Learned estimates of DFT results for possibly hypothetical materials (not calculations):

Compound & Symmetry & Case & Theory & Remark & Result \\
\hline
amorphous Ge13Se48S39 & - & - & ML-r2SCAN+rVV10 & a learned potential made the glass & formation energy -0.02 eV/atom \\
titanium vanadium oxide TiVO$_{4}$ & #1 & - & ML-r2SCAN+U & - & electron effective mass 3.3 m_e \\
amorphous SiO$_{2}$/HfO$_{2}$ interface modified by an oxide layer of 50 at.% Sm and 50 at.% Ca on a cation basis & - & - & ML-r2SCAN & a learned potential made the glass; this method failed a lab check; the HfO2 is largely crystalline & threshold shift -0.729 V \\
(101)-oriented intermetallic CaAuGa$_{2}$Al surface & #44 & - & ML-r2SCAN & - & surface energy 1.00 J/m2 \\
yttrium bismuth selenide Y$_{5}$Bi$_{4}$Se & #12 & - & ML-r2SCAN+rVV10 & - & bulk modulus 64 GPa \\
ordered Th$_{5}$Hf$_{2.5}$Ti$_{0.5}$O$_{16}$ & #3 & - & ML-r2SCAN & - & electron effective mass 19.2 m_e \\
calcium copper tin oxide Ca$_{3}$Cu$_{2}$Sn$_{2}$O$_{8}$ & #216 & - & ML-r2SCAN, quasi-harmonic to first order & - & mean linear thermal expansion at 300 K by r2SCAN 8.0 10⁻⁶/K \\
mercury rhenium oxide HgReO$_{4}$ & #14 & - & ML-r2SCAN+rVV10 & - & estimated band gap 3.00 eV \\
MgSiP$_{2}$ & #58 & native phosphorus interstitial (P$_{\mathrm{i}}$) & ML-r2SCAN with HSE06 band edges & further charges may be stable & transition level above valence band (+1/0) 0.92 eV \\
In7AlP8 & F-43m & Al and In on each other's sites, charge: 0 & ML-r2SCAN+rVV10 & - & energy to exchange two nearby atoms -0.20 eV \\
EuGeP & P63/mmc & Eu and Ge on each other's sites, charge: 0 & ML-r2SCAN & - & energy to exchange two nearby atoms 3.90 eV \\
Si$_{3}$SeTe$_{3}$ & #11 & - & ML-r2SCAN+rVV10 & - & bulk modulus 26.5 GPa \\
crystalline W3Ta on amorphous ZrO2 with 4.5 O/nm² between them & - & - & ML-r2SCAN & a learned potential made the glass; this method failed a lab check & effective work function 4.05 eV \\
vanadium indium carbide V$_{2}$In$_{2}$C & #164 & (10$\bar{1}$0) surface & ML-r2SCAN & - & work function 4.09 eV \\
Ge$_{2}$Si & #2 & iron in an interstitial position (Fe$_{\mathrm{i}}$) & ML-r2SCAN & further charges may be stable & transition level above valence band (+1/0) 0.34 eV \\
intermetallic SrPtIn$_{2}$ & #63 & - & ML-r2SCAN & - & bulk modulus 61 GPa \\